Learned estimates of DFT results for known or invented materials:

When a (131)-oriented monoclinic C3 Hf8 N4 surface (space group C2/m) is calculated with ML-RPBE, the energy of adsorption of OH (GGA-RPBE) is -1.37 eV.
We ran ML-DFT (LDA) on a neutral Al vacancy in AlSe (space group P63/mmc) (Al-rich) and found that its ΔEf is 2.51 eV.
When a LaYO3 (100)/TeO3 (10-11) stack is calculated with ML-r²SCAN+rVV10 (remark: this method failed a lab check), the work per unit area to separate the interface into two free surfaces is 2.57 J/m^2.
We ran ML-r²SCAN with HSE06's shift on TiO2–ZrO2–Al2O3 glass (64.3 mol% TiO2, 33.7 mol% ZrO2, 2 mol% Al2O3) (remark: a learned potential made the glass; this method failed a lab check) and found that its predicted Tauc bandgap Eg is 4.15 eV.
When rhombohedral Pt9 Ru6 Se6 Te10 (space group R32) is calculated with ML-DFT (r2SCAN), the E_form is -0.29 eV per atom.
We ran ML-DFT (r2SCAN) on tetragonal ordered In0.5Al0.5Se (space group I-42d) and found that its electronic part of the relative permittivity at the r²SCAN level is 7.93.
We ran ML-r²SCAN+rVV10 on AgIO3 in bilayer form (remark: this method failed a lab check) and found that its energy per unit area required to separate the layers is 0.739 J/m^2.
We ran ML-r²SCAN+rVV10 on Ca (111) bonded to rock salt-type TaN (110) (remark: this method failed a lab check) and found that its reversible work per unit area to separate the interface into two free surfaces is 2.72 J/m^2.
We ran ML-r²SCAN+rVV10 on orthorhombic Cl2 Cs1 Pr1 Te1 (space group Pnma) and found that its effective mass of electrons is 0.84 mₑ.
We ran ML-DFT (r2SCAN) on amorphous SiO2/HfO2 with an oxide layer of Po, at 3.6×10¹⁴ cations/cm² (remark: a learned potential made the glass; this method failed a lab check; the HfO2 is largely crystalline) and found that its threshold voltage shift is -0.844 V.
We ran ML-r²SCAN+rVV10 on the Y (0001)–WSe2 monolayer interface and found that its ideal work of separation (unrelaxed) is 1.82 J/m^2.
When the (010) surface of KGaO2 (space group Pbca) (from the bulk band edges) is calculated with ML-hybrid DFT (HSE06), the E_vac − E_VBM is 6.09 eV.